Machine-learning estimates, not calculations

Q: What does ML-estimated r2SCAN+rVV10 give for a film of Cmcm zirconium digermanide (021) on Pm-3m cobalt aluminide (100)?
A: The W_sep is 4.22 J/m2.

Task: estimate the ML-estimated r2SCAN+rVV10 result for a film of P6₃/mmc Ti₂GaN(0001) on Immm Nb₃B₄(001).
Answer: W_sep 4.34 J/m2

Task: estimate the ML-estimated r2SCAN+rVV10 result for a film of Im-3m niobium(110) on I4mm PZT 50/50 (100) [perovskite (110)] (remark: this method failed a lab check: work of separation).
Answer: W_sep 2.9 J/m2

Q: What does ML-estimated r2SCAN+rVV10 give for a film of C2/c Pd₅B₂(100) on P6/mmm zirconium diboride (11-20)?
A: The W_sep is 3.58 J/m2.

Q: What does ML-estimated r2SCAN+rVV10 give for Pm-3n Mo3Si(100) on I4/mmm In(001)?
A: The W_sep is 2.66 J/m2.

Task: estimate the ML-estimated r2SCAN+rVV10 result for a film of Cmc2₁ disilicon dinitride oxide (110) on Pnma distrontium silicide (100).
Answer: W_sep 2.63 J/m2

Task: estimate the ML-estimated r2SCAN+rVV10 result for P4/mmm TaRu(110) on Pm-3n Mo3Si(100).
Answer: W_sep 4.97 J/m2

Task: estimate the ML-estimated r2SCAN+rVV10 result for P63mc BeO(10-10) on Fm-3m NaCl(100).
Answer: W_sep 0.32 J/m2

Q: What does ML-estimated r2SCAN+rVV10 give for a film of I4/mmm Hf₃Te₂(001) on Fm-3m LaMg₃(110)?
A: The W_sep is 0.93 J/m2.

Q: What does ML-estimated r2SCAN+rVV10 give for Ta(110) on TiSi2(111) (C49 structure) (remark: this method has passed no lab check, and failed one on pairs that react)?
A: The W_sep is 3.94 J/m2.

Task: estimate the ML-estimated r2SCAN+rVV10 result for a film of F-43m NiMnSb(110) on Fd-3m zinc aluminate (110) (remark: this method failed a lab check: work of separation).
Answer: W_sep 1.77 J/m2

Task: estimate the ML-estimated r2SCAN+rVV10 result for a film of Pm-3m VTc(110) on C2/c bismuth dioxide (111) (remark: this method failed a lab check: work of separation).
Answer: W_sep 6.26 J/m2